Estimates, from a fitted model

# ML-estimated refractive index; ML-estimated band gap [eV]; ML-estimated thermal conductivity λ [W/m·K]; ML-estimated high-frequency relative permittivity
(NH₄)₂GeBr₆ = 1.8 3.26 1.02 3.1
BaCaSbI = 2.6 1.89 1.14 5.8
AsH₂NBr₂ = 2.0 3.09 1.24 3.9